# ML estimates for known or invented materials

VFeAs4P4F2 (space group P2/m) by ML-DFT-r2SCAN -> AU 2.65
Ti3ZnN2 (space group P63/mmc) by ML-DFT-r2SCAN -> AU 0.076
MgBeGe2As4 (space group I-4) by ML-DFT-r2SCAN -> AU 0.51
Ca3Ni6Sn2 (space group Im-3m) by ML-DFT-r2SCAN -> AU 0.39
Li2BaTi3S8 (space group R-3m) by ML-DFT-r2SCAN -> AU 1.81
Sr6Mg23Zn (space group Fm-3m) by ML-DFT-r2SCAN -> AU 0.50
Ca6MnTe4Se4 (space group P-4) by ML-DFT-r2SCAN -> AU 1.41
LaCaSe2 (space group R-3m) by ML-DFT-r2SCAN -> AU 1.47
Zr4ScN5 (space group I4/m) by ML-DFT-r2SCAN -> AU 0.146
Ca6CoSi2Ni12B3 (space group Pm) by ML-DFT-r2SCAN -> AU 0.39
Sr4Sn2Ru5Pt3 (space group Cc) by ML-DFT-r2SCAN -> AU 0.30
SrHf4(AsO4)6 (space group R-3) by ML-DFT-r2SCAN -> AU 0.95
La2PdAg (space group P21/m) by ML-DFT-r2SCAN -> AU 1.22
CuCr4O8 (space group F-43m) by ML-DFT-r2SCAN -> AU 0.29
La4In4Ga2Co20Ag (space group P2/m) by ML-DFT-r2SCAN -> AU 1.13
Ca8ZnIn2 (space group C2/m) by ML-DFT-r2SCAN -> AU 0.74
La7Mg2In3 (space group Cmmm) by ML-DFT-r2SCAN -> AU 1.29
Ba15CaO4F24 (space group Cm) by ML-DFT-r2SCAN -> AU 0.213
CaY3CoCu2Rh (space group P3m1) by ML-DFT-r2SCAN -> AU 0.32
YSi4P12 (space group P-62c) by ML-DFT-r2SCAN -> AU 0.52
RhTi2Ga4 (space group I4/mmm) by ML-DFT-r2SCAN -> AU 0.56
PtRh5P (space group P4/mmm) by ML-DFT-r2SCAN -> AU 0.38
Ge3P2Te6 (space group R3m) by ML-r2SCAN+rVV10 -> AU 2.06
C32H32ClN4O4Zn2 (space group I-4) by ML-r2SCAN+rVV10 -> AU 2.70